At the ML-r2SCAN+rVV10 level, Ir(111)/TiAl-terminated Ti3AlC(001) (antiperovskite structure) (remark: this method failed a lab check) shows a reversible work per unit area to separate the interface into two free surfaces of 4.90 J m⁻².
According to ML-r2SCAN+rVV10, Rh(001)/KTaO3(110) (cubic perovskite structure) (remark: this method failed a lab check) has a reversible work per unit area to separate the interface into two free surfaces of 1.36 J m⁻².
According to ML-r2SCAN+rVV10, Rh(001)/MgF2(100) (rutile structure) (remark: this method failed a lab check) has a reversible work per unit area to separate the interface into two free surfaces of 0.51 J m⁻².
At the ML-r2SCAN+rVV10 level, TiN(001)/BaWO4(101) (scheelite structure) (remark: this method failed a lab check) shows a reversible work per unit area to separate the interface into two free surfaces of 0.60 J m⁻².
At the ML-r2SCAN+rVV10 level, CuAu(101)/ZrN(001) (rock salt structure) (remark: this method failed a lab check) shows a reversible work per unit area to separate the interface into two free surfaces of 2.35 J m⁻².
At the ML-r2SCAN+rVV10 level, RuAl(110) on Sr-ended SrHfO3(101) (orthorhombic perovskite structure) (remark: this method failed a lab check) shows a reversible work per unit area to separate the interface into two free surfaces of 1.13 J m⁻².
According to ML-r2SCAN+rVV10, Al(111) on HfC(001) (rock salt structure) (remark: this method failed a lab check) has a reversible work per unit area to separate the interface into two free surfaces of 2.07 J m⁻².
At the ML-r2SCAN+rVV10 level, V(110)/WO3(010) (monoclinic tungsten trioxide structure) (remark: this method failed a lab check) shows a reversible work per unit area to separate the interface into two free surfaces of 3.12 J m⁻².